Formula  Symmetry  Functional  Incompressibility [GPa]
monoclinic Hf₂H₈Co₂O₈P₂  P2₁/c  ML-r2SCAN+rVV10  49.2
monoclinic InVPaNa₃O₈  P2₁/c  ML-r2SCAN+U  106